Approximate values from a learned model for known or invented materials (not calculations)

[ML-r²SCAN+U] FePdBiBaO6 (R3, #146): Debye temperature of the mean phonon frequency = 580 K
[ML-r²SCAN+U] MoFe3Zn2O8 (C2/m, #12): Debye temperature of the mean phonon frequency = 659 K
[ML-r2SCAN meta-GGA] Cs2NaMn(CN)6 (P21/c): Debye temperature of the mean phonon frequency = 916 K
[ML-r²SCAN+rVV10] YCeS3 (Pnma, #62): Debye temperature of the mean phonon frequency = 354 K
[ML-r2SCAN meta-GGA] LaYS3 (Pnma): Debye temperature of the mean phonon frequency = 349 K
[ML-r²SCAN+U] La2RuSbO6 (P2/c): Debye temperature of the mean phonon frequency = 560 K
[ML-r2SCAN meta-GGA] MgSr2BaC2O8 (P-3m1, #164): Debye temperature of the mean phonon frequency = 891 K
[ML-r²SCAN+U] FeCO3 (C2/c): Debye temperature of the mean phonon frequency = 1070 K
[ML-r2SCAN meta-GGA] TiP2S6 (Fdd2, #43): Debye temperature of the mean phonon frequency = 533 K
[ML-r2SCAN meta-GGA] NASICON-type NaHf2As3O12: Debye temperature of the mean phonon frequency = 749 K
[ML-r²SCAN+U] Ca2CuMoO6 (P-1): Debye temperature of the mean phonon frequency = 644 K
[ML-r²SCAN+rVV10] BaGaYO4 (P4/nbm): Debye temperature of the mean phonon frequency = 576 K
[ML-r2SCAN meta-GGA] CdMgSi2As4 (C2, #5): Debye temperature of the mean phonon frequency = 406 K
[ML-r2SCAN meta-GGA] Cd2Zr7O16 (R-3): Debye temperature of the mean phonon frequency = 664 K
[ML-r²SCAN+U] TlBiZnO4 (Imma, #74): Debye temperature of the mean phonon frequency = 484 K
[ML-r2SCAN meta-GGA] Rb5SiSe4(SeH) (C2/m): Debye temperature of the mean phonon frequency = 335 K
[ML-r2SCAN meta-GGA] LaGeHoO5 (P31, #144): Debye temperature of the mean phonon frequency = 647 K
[ML-r²SCAN+rVV10] K3Tl5Br8 (R-3m): Debye temperature of the mean phonon frequency = 135 K
[ML-r²SCAN+U+rVV10] Sn2Ge3F20 (R-3m): Debye temperature of the mean phonon frequency = 631 K
[ML-r²SCAN+rVV10] AgXe2F10Cr (I4/mcm, #140): Debye temperature of the mean phonon frequency = 486 K
[ML-r²SCAN+rVV10] GaIn3P4 (P-4m2, #115): Debye temperature of the mean phonon frequency = 415 K
[ML-r2SCAN meta-GGA] La2ScInS6 (R3): Debye temperature of the mean phonon frequency = 346 K
[ML-r²SCAN+rVV10] AlMgSbSe (R3m, #160): Debye temperature of the mean phonon frequency = 367 K
[ML-r2SCAN meta-GGA] CaN2 (I4/mmm, #139): Debye temperature of the mean phonon frequency = 733 K